## Al0.8125Ga0.1875P/In0.375Al0.625P, strained to GaAs0.25P0.75 (110)
ML-HSE06 + spin-orbit coupling results
remark: this method failed a lab check
hole barrier from the first layer into the second: -0.29 eV

## Ge0.875Sn0.125/Si0.40625Ge0.5625Sn0.03125, strained to Al0.1875Ga0.8125P (001)
ML-HSE06 + spin-orbit coupling results
remark: this method failed a lab check
hole barrier from the first layer into the second: 0.61 eV

## GaSb/GaP, strained to CdSe (110)
ML-HSE06 + spin-orbit coupling results
remark: this method failed a lab check
hole barrier from the first layer into the second: 0.56 eV

## Al0.5625Ga0.4375As/GaAs, strained to GaAs (110)
ML-HSE06 + spin-orbit coupling results
remark: this method failed a lab check
hole barrier from the first layer into the second: -0.33 eV

## GaAs0.5625Sb0.4375/In0.125Ga0.875As0.75P0.25, strained to Al0.5Ga0.5P (001)
ML-HSE06 + spin-orbit coupling results
remark: this method failed a lab check
hole barrier from the first layer into the second: 0.72 eV

## In0.1875Al0.0625Ga0.75As/In0.3125Ga0.6875As0.25P0.75 on InP(001)
ML-HSE06 + spin-orbit coupling results
remark: this method failed a lab check
hole barrier from the first layer into the second: 0.16 eV

## In0.625Ga0.375As/MgS0.3125Se0.6875, strained to InAs (001)
ML-HSE06 + spin-orbit coupling results
remark: this method failed a lab check
hole barrier from the first layer into the second: 1.78 eV

## In0.8125Ga0.1875As0.6875P0.3125/In0.75Al0.25As, strained to In0.375Al0.625As (001)
ML-HSE06 + spin-orbit coupling results
remark: this method failed a lab check
hole barrier from the first layer into the second: -0.02 eV

## In0.1875Ga0.8125As0.3125Sb0.6875/In0.75Ga0.25As, strained to InP (001)
ML-HSE06 + spin-orbit coupling results
remark: this method failed a lab check
hole barrier from the first layer into the second: 0.59 eV

## In0.6875Ga0.3125As0.5625Sb0.4375/Al0.1875Ga0.8125Sb, strained to GaSb (110)
ML-HSE06 + spin-orbit coupling results
remark: this method failed a lab check
hole barrier from the first layer into the second: -0.17 eV

## Si0.1875Ge0.8125/GaAs0.25P0.625Sb0.125, strained to Ge (110)
ML-HSE06 + spin-orbit coupling results
remark: this method failed a lab check
hole barrier from the first layer into the second: 0.48 eV

## Ge0.875Sn0.125/Al0.5625Ga0.4375As0.75P0.25 on InP(001)
ML-HSE06 + spin-orbit coupling results
remark: this method failed a lab check
hole barrier from the first layer into the second: 0.87 eV

## In0.5Ga0.5As0.3125P0.6875/Al0.6875Ga0.3125As0.5625Sb0.4375, strained to InP (001)
ML-HSE06 + spin-orbit coupling results
remark: this method failed a lab check
hole barrier from the first layer into the second: -0.22 eV

## Si/Si0.34375Ge0.65625, strained to Si0.25Ge0.75 (001)
ML-HSE06 + spin-orbit coupling results
remark: this method failed a lab check
hole barrier from the first layer into the second: -0.33 eV

## GaAs/In0.1875Al0.8125As, strained to In0.875Ga0.125As (001)
ML-HSE06 + spin-orbit coupling results
remark: this method failed a lab check
hole barrier from the first layer into the second: 0.50 eV

## Zn0.8125Mg0.1875Te/Hg0.5Cd0.5Se, strained to In0.0625Ga0.9375As (001)
ML-HSE06 + spin-orbit coupling results
remark: this method failed a lab check
hole barrier from the first layer into the second: 0.51 eV

## Hg0.125Zn0.5Mg0.375S0.375Se0.625/In0.5Al0.1875Ga0.3125P, strained to Ge (110)
ML-HSE06 + spin-orbit coupling results
remark: this method failed a lab check
hole barrier from the first layer into the second: -0.67 eV

## Zn0.25Cd0.75Se/In0.6875Al0.3125As, strained to InP (110)
ML-HSE06 + spin-orbit coupling results
remark: this method failed a lab check
hole barrier from the first layer into the second: -0.72 eV

## Al0.3125Ga0.6875As0.875P0.125/In0.6875Ga0.3125As0.5P0.5, strained to GaSb (001)
ML-HSE06 + spin-orbit coupling results
remark: this method failed a lab check
hole barrier from the first layer into the second: 0.16 eV

## Al0.1875Ga0.8125N/In0.0625Al0.9375N, strained to ZnO (0001)
ML-HSE06 + spin-orbit coupling results
remark: this method failed a lab check
hole barrier from the first layer into the second: 0.37 eV

## GaAs0.9375P0.0625/In0.625Ga0.375As0.0625P0.9375, strained to InP (001)
ML-HSE06 + spin-orbit coupling results
remark: this method failed a lab check
hole barrier from the first layer into the second: 0.43 eV

## GaAs0.875P0.125/In0.0625Ga0.9375As0.1875P0.8125, strained to InP (001)
ML-HSE06 + spin-orbit coupling results
remark: this method failed a lab check
hole barrier from the first layer into the second: 0.16 eV

## Hg0.5625Cd0.4375S0.75Se0.25/Al0.3125Ga0.6875As0.4375Sb0.5625, strained to InP (001)
ML-HSE06 + spin-orbit coupling results
remark: this method failed a lab check
hole barrier from the first layer into the second: -0.99 eV

## Al0.1875Ga0.8125N/In0.125Al0.5Ga0.375N on AlN(0001)
ML-HSE06 + spin-orbit coupling results
remark: this method failed a lab check
hole barrier from the first layer into the second: 0.00 eV

## Zn0.1875Cd0.8125Se/GaAs0.875Sb0.125, strained to ZnTe (001)
ML-HSE06 + spin-orbit coupling results
remark: this method failed a lab check
hole barrier from the first layer into the second: -1.11 eV

## Al0.4375Ga0.5625As/AlAs0.375Sb0.625, strained to Si0.71875Ge0.28125 (001)
ML-HSE06 + spin-orbit coupling results
remark: this method failed a lab check
hole barrier from the first layer into the second: -0.63 eV

## In0.3125Ga0.6875As/In0.25Ga0.75As, strained to In0.425Ga0.575As (110)
ML-HSE06 + spin-orbit coupling results
remark: this method failed a lab check
hole barrier from the first layer into the second: -0.01 eV

## In0.125Ga0.875As/Al0.5Ga0.5As0.375Sb0.625 on In0.9625Ga0.0375P(001)
ML-HSE06 + spin-orbit coupling results
remark: this method failed a lab check
hole barrier from the first layer into the second: -0.21 eV

## In0.5Ga0.5Sb/CdS0.9375Te0.0625, strained to InP (001)
ML-HSE06 + spin-orbit coupling results
remark: this method failed a lab check
hole barrier from the first layer into the second: 2.03 eV

## MgS0.9375Se0.0625/In0.1875Ga0.8125As0.5625Sb0.4375, strained to Al0.125Ga0.875P (001)
ML-HSE06 + spin-orbit coupling results
remark: this method failed a lab check
hole barrier from the first layer into the second: -2.49 eV

## Si0.9375Sn0.0625/Si0.5Ge0.5 on GaAs0.875Sb0.125(110)
ML-HSE06 + spin-orbit coupling results
remark: this method failed a lab check
hole barrier from the first layer into the second: -0.17 eV

## GaSb/Al0.625Ga0.375As0.375Sb0.625 on GaSb(001)
ML-HSE06 + spin-orbit coupling results
remark: this method failed a lab check
hole barrier from the first layer into the second: 0.37 eV